Machine-learning estimates for possibly hypothetical materials

| formula | space group | theory | remark | highest phonon wavenumber at q = 0 (without LO–TO splitting) [cm⁻¹] |
|---|---|---|---|---|
| monoclinic CuTi8Sb2 | C2/m | ML-r2SCAN meta-GGA | without LO-TO splitting | 303 |
| Ba3Hf2Zn3Fe2Cu2O18 | P4/mmm | ML-r²SCAN+U | without LO-TO splitting | 734 |
| FeGe2 | C2/m | ML-r2SCAN meta-GGA | without LO-TO splitting | 309 |
| triclinic Ni2O2·H2O | P-1 | ML-r²SCAN+U | without LO-TO splitting | 3574 |
| rhombohedral Mg2Cu3SbO6 | R-3c | ML-r2SCAN meta-GGA | without LO-TO splitting | 749 |
| hexagonal Ca5Sb3 | P6_3/mcm | ML-r²SCAN+rVV10 | without LO-TO splitting | 247 |
| monoclinic Tl3KF6 | P2_1/c | ML-r²SCANh | without LO-TO splitting | 430 |
| monoclinic NiCa4O3 | C2/c | ML-r2SCAN meta-GGA | without LO-TO splitting | 477 |
| monoclinic PbRuBiO6 | C2/c | ML-r2SCAN meta-GGA | without LO-TO splitting | 638 |
| triclinic Mn5Ti3Zr2Sr8Ra12O40 | P-1 | ML-r²SCAN+U | without LO-TO splitting | 760 |
| Rb6Na4Ge6S9 | P-62m | ML-r²SCAN+rVV10 | without LO-TO splitting | 402 |
| MgCaIn4Ge2N8 | R3 | ML-r²SCANh | without LO-TO splitting | 747 |
| SmAcBe2O5 | Cc | ML-r²SCAN+U | without LO-TO splitting | 875 |
| orthorhombic H3OF | Pnma | ML-r2SCAN meta-GGA | without LO-TO splitting | 3428 |
| monoclinic TlZr2Sr6K4F25 | P2/c | ML-r2SCAN meta-GGA | without LO-TO splitting | 491 |
| Y3Mn4Si2Rh9 | P6/mmm | ML-r2SCAN meta-GGA | without LO-TO splitting | 388 |
| ZrCu2Sn2Ge2Se11 | Pbca | ML-r2SCAN meta-GGA | without LO-TO splitting | 295 |
| tetragonal Pb2KCl5 | I4/mcm | ML-r²SCAN+rVV10 | without LO-TO splitting | 216 |
| monoclinic Mo4Ba3S2O21 | P2_1/m | ML-r²SCAN+U | without LO-TO splitting | 1136 |
| rhombohedral MgSrF4 | R-3m | ML-r2SCAN meta-GGA | without LO-TO splitting | 474 |
| Sc3Ni2O7 | Cmcm | ML-r²SCAN+U | without LO-TO splitting | 679 |
| tetragonal GaCo5Te8 | I-4m2 | ML-r²SCAN+U | without LO-TO splitting | 251 |
| orthorhombic Y2BaS4 | Cmcm | ML-r²SCAN+rVV10 | without LO-TO splitting | 344 |
| tetragonal SnTe2 | I-42d | ML-r²SCAN+rVV10 | without LO-TO splitting | 195 |
| orthorhombic Ca3GeSe2S2 | Cmc2_1 | ML-r2SCAN meta-GGA | without LO-TO splitting | 291 |
| AlZn4Ga7Sn4As16 | P2/m | ML-r²SCAN+rVV10 | without LO-TO splitting | 322 |
| orthorhombic MnGe2 | Cmce | ML-r2SCAN meta-GGA | without LO-TO splitting | 279 |
| HgV2O6 | P-1 | ML-r2SCAN meta-GGA | without LO-TO splitting | 971 |
| Co5FeO8 | Pca21 | ML-r²SCAN+U | without LO-TO splitting | 679 |
| YCoSO6 | P312 | ML-r²SCAN+U | without LO-TO splitting | 872 |
| orthorhombic LaSeCl | Pnma | ML-r²SCAN+rVV10 | without LO-TO splitting | 230 |
| monoclinic Th3Sr2S8 | C2/m | ML-r²SCAN+rVV10 | without LO-TO splitting | 320 |